Y2AgI (space group Cmcm), (100) surface; an ML model of the study of adsorption in HSE06+D4 (starting from r²SCAN's structures); adsorption energy of CO by HSE06+D4: -1.83 eV
BVO4 (space group C2221), (110)-oriented surface; ML-RPBE; adsorption energy of COOH by RPBE: 0.33 eV
GdBi (space group P4/nmm), (001) surface; an ML model of the study of adsorption in HSE06+D4 (starting from r²SCAN's structures); adsorption energy of H by HSE06+D4: 0.44 eV
YNi2As2 (space group P4/nmm), (112)-oriented surface; ML-BEEF-vdW, on RPBE's structures; adsorption energy of CH3 by BEEF-vdW: 0.73 eV